ML estimates for real and hypothetical materials.

* AlAs₁₋ₓSbₓ (x = 0.9375)/In₀.₄₃₇₅Al₀.₂₅Ga₀.₃₁₂₅As₀.₁₈₇₅Sb₀.₈₁₂₅ interface (substrate: GaSb(001)): ML-HSE06 + SOC (remark: this method failed a lab check) hole barrier from the first layer into the second -0.36 eV